{"compound": "MgPt(AlO3)2", "space_group": "#148", "method": "ML-r2SCAN meta-GGA", "hole Frohlich coupling": 2.87}
{"compound": "Tc8GeHOs8CN", "space_group": "#31", "method": "ML-r2SCAN meta-GGA", "interband ε2 (0.75 eV)": 58}